Rough figures, taken from calculations and perturbed at random

Within approximate HSE06, the B-Si pair (B(Ge)–Si(Ge)) in diamond-cubic germanium in Fd-3m is found to have an E_b (Fermi level at the conduction band minimum, > 0 is attractive) of 0.29 eV.
Within approximate r²SCAN, Mo migration by the interstitial mechanism in Al2O3 in C2/m (θ-phase, charge +2, unpaired electrons: 2) is found to have a migration energy along [0 1 0] of 0.83 eV.
Li on Ga's site next to Zn on Ga's site in wurtzite GaN in P63mc was studied in approximate HSE06, where its trap level E_t − E_v (3-/2-) equals 2.19 eV.
Within approximate HSE06, Ti on Hf's site next to interstitial F in monoclinic HfO2 in P21/c (remark: Ti_Hf–F_i can rearrange into a lower defect; F_i can rearrange into a lower defect) is found to have an E_b ((Ti(Hf)-F(i))^{2-} formed from Ti(Hf)^{-} + F(i)^{-}, > 0 is attractive) of -0.35 eV.